{"compound": "LaScO3/Bi0.5Y0.5ScO3 heterojunction grown on BaHf0.25Ti0.75O3(001)", "method": "an ML model of a dielectric-dependent hybrid + spin-orbit coupling", "remark": "this method failed a lab check", "CBM of the second layer relative to the first layer [eV]": -1.1}
{"compound": "Sc3C2", "space_group": "R-3c, #167", "method": "ML-r²SCAN", "resistivity ρ at 300 K [micro-ohm cm]": 59}
{"compound": "Ag3Pd2(SePd4)", "space_group": "Cmc2_1, #36", "method": "ML-r²SCAN", "plasma energy ħω_p [eV]": 3.1}
{"compound": "tetragonal Th2N2Te(102) grown on tetragonal AlInAs2(112) [zincblende (110)]", "method": "ML-r2SCAN+rVV10 with HSE06 band edges", "VBM of the film relative to the substrate [eV]": 0.0}
{"compound": "melt-quenched amorphous 49CaO–31SiO2–20ZrO2 (mol%)", "method": "ML-r²SCAN", "remark": "a learned potential made the glass", "static dielectric constant": 12}
{"compound": "amorphous La40Y31Si29 oxide", "method": "ML-r²SCAN", "remark": "a learned potential made the glass", "energy of formation per atom [eV atom⁻¹]": -3.5}
{"compound": "Cu2MgNb2O8", "space_group": "Imma", "method": "ML-r2SCAN+U", "conduction-band effective mass [m0]": 5}
{"compound": "In2GeS4", "space_group": "Pnma", "system": "Ga on Ge's site", "method": "ML-DD-RSH-CAM", "remark": "further charges may be stable", "(+/0) level relative to the valence band maximum [eV]": 0.9}
{"compound": "ScInTe3", "space_group": "Cmc21", "method": "ML-r²SCAN", "low-frequency dielectric constant": 15}
{"compound": "RbNaTcF6", "space_group": "P-31c, #163", "method": "ML-r²SCAN", "effective mass of holes [m0]": 47}
{"compound": "rhombohedral RbSmS2(10-14) grown on cubic GeTe(110)", "method": "ML-r2SCAN+rVV10 with HSE06 band edges", "remark": "4f levels left out", "VBM of the film relative to the substrate [eV]": -1.8}
{"compound": "Pbca PdSe2(001) on F-43m GaN(110)", "method": "ML-r2SCAN+rVV10 with HSE06 band edges", "VBM of the film relative to the substrate [eV]": 1.2}
{"compound": "KNaScInO4", "space_group": "P21/m", "method": "an ML model of an optimally tuned hybrid with spin-orbit coupling", "estimated energy band gap [eV]": 5.7}
{"compound": "P0.9Zr0.1O2.45 gate dielectric on GaN", "method": "ML-r2SCAN with hybrid band edges", "remark": "a learned potential made the glass; this method failed a lab check", "CBM of the insulator relative to the semiconductor [eV]": 4.6}
{"compound": "BaGd2ZnO5", "space_group": "Pnma, #62", "method": "ML-r²SCAN", "α_V/3 at 300 K [ppm/K]": 11}
{"compound": "amorphous SiO2/HfO2 with an oxide layer of B, at 10.9×10¹⁴ cations/cm²", "method": "ML-r²SCAN", "remark": "a learned potential made the glass; this method failed a lab check; the HfO2 is largely crystalline", "threshold voltage shift [V]": -0.14}
{"compound": "LiTi3N4", "space_group": "P1, #1", "method": "ML-r²SCAN", "heat of formation [eV atom⁻¹]": -1.7}
{"compound": "Hf5As4", "space_group": "Cmce", "method": "ML-r²SCAN", "shear modulus [GPa]": 58}
{"compound": "rhombohedral KErS2(10-14) grown on orthorhombic Si2N2O(010)", "method": "ML-r2SCAN+rVV10 with HSE06 band edges", "remark": "4f levels left out", "VBM of the film relative to the substrate [eV]": 0.7}
{"compound": "Ca2CrTaO6", "space_group": "C2/m", "method": "ML-r2SCAN+U", "incompressibility [GPa]": 186}
{"compound": "Mg6Ir", "space_group": "Cmcm, #63", "system": "(221) surface plane", "method": "ML-r²SCAN", "vacuum work function [eV]": 3.6}
{"compound": "CaMg4Ti5O16", "space_group": "P1, #1", "method": "ML-r²SCAN", "shear modulus [GPa]": 68}
{"compound": "La12Ga2Ag5Pt5", "space_group": "Pmm2, #25", "method": "ML-r²SCAN", "plasma energy ħω_p [eV]": 2.2}
{"compound": "Mg16HfTi7O32", "space_group": "C2, #5", "method": "ML-r²SCAN", "incompressibility [GPa]": 149}
{"compound": "columbite-type zinc metavanadate", "system": "V–Zn antisite pair, charge: 0", "method": "ML-r²SCAN", "total energy change on exchanging the positions of two nearby atoms [eV]": 1.7}
{"compound": "two-layer ThO2", "method": "ML-r2SCAN+rVV10", "remark": "this method failed a lab check", "work of separation [J m⁻²]": 0.44}
{"compound": "SrZrN2", "space_group": "P4/nmm, #129", "system": "at 300 K", "method": "ML-r²SCAN", "isotopically pure κ_ph [W/(m K)]": 6}
{"compound": "Cd in Rh at 600 K", "method": "ML-r²SCAN", "GB segregation free energy [eV]": -0.6}
{"compound": "BeMnSiB3", "space_group": "I4/mmm, #139", "method": "ML-r²SCAN", "shear modulus [GPa]": 135}
{"compound": "PtCoNi", "space_group": "Imma, #74", "method": "ML-r2SCAN, quasi-harmonic to first order", "r²SCAN orientation-averaged coefficient of linear thermal expansion at 300 K [ppm/K]": 11}
{"compound": "KIn(MoO4)2", "space_group": "C2/m, #12", "system": "(001) surface plane", "method": "ML-r2SCAN+rVV10", "valence band maximum below the vacuum level [eV]": 6.4}
{"compound": "potassium calcium fluoride", "space_group": "Pnma, #62", "system": "La atom occupying a Ca lattice site", "method": "ML-r2SCAN with HSE06 band edges", "remark": "further charges may be stable", "(+/0) level relative to the valence band maximum [eV]": 8.3}